Output of a DFT surrogate for materials that may not exist (not simulated directly)

Task: estimate the ML-r²SCAN result for a neutral Al vacancy in intermetallic TiFeAl (I4mm, No. 107) (Al-rich chemical potentials).
Answer: formation enthalpy 2.29 eV

Q: What does ML-GGA-PBEsol give for a neutral Pd vacancy in intermetallic YScPd2Pt4 (Cmm2, No. 35) (Pd-rich chemical potentials)?
A: The formation enthalpy is 1.24 eV.

Q: What does ML-r²SCAN give for a neutral Cu vacancy in Cu4Mn5Pd10 (R-3m) (Cu-rich)?
A: The formation enthalpy is 1.19 eV.

Q: What does ML-r²SCAN give for a neutral N vacancy in Lu3YN4 (Cmmm) (N-rich)?
A: The formation enthalpy is 3.27 eV.

Task: estimate the ML-r²SCAN+U result for a neutral O vacancy in Ni5ZrO4(BO3)2 (Pmc21, No. 26) (O-rich chemical potentials).
Answer: formation enthalpy 4.84 eV

Task: estimate the ML-r²SCAN+rVV10 result for a neutral Te vacancy in aluminum chromium telluride AlCr2Te4 (Fd-3m, No. 227) (Te-rich chemical potentials).
Answer: formation enthalpy 2.47 eV

Q: What does ML-r²SCAN give for a neutral Mn vacancy in intermetallic PrMn2Ga2 (I4/mmm, No. 139) (Mn-rich chemical potentials)?
A: The formation enthalpy is 1.33 eV.

Task: estimate the ML-r²SCAN+rVV10 result for a neutral Gd vacancy in Li3GdAt6 (C2, No. 5) (Gd-rich chemical potentials).
Answer: formation enthalpy 7.12 eV

Task: estimate the ML-r²SCAN result for a neutral Ti vacancy in TiNiRuAl (F-43m) (Ti-rich).
Answer: formation enthalpy 2.47 eV

Q: What does ML-r²SCAN+U give for a neutral O vacancy in barium scandium chromium oxide Ba3ScCrO6 (R-3c, No. 167) (O-rich chemical potentials)?
A: The formation enthalpy is 6.20 eV.

Task: estimate the ML-r²SCAN result for a neutral Sn vacancy in ordered Sn0.25Ge0.5Si0.25 (Pc, No. 7) (Sn-rich chemical potentials).
Answer: formation enthalpy 2.75 eV

Task: estimate the ML-r²SCAN result for a neutral Ag vacancy in intermetallic Hf5AgPb3 (P-1, No. 2) (Ag-rich chemical potentials).
Answer: formation enthalpy 1.02 eV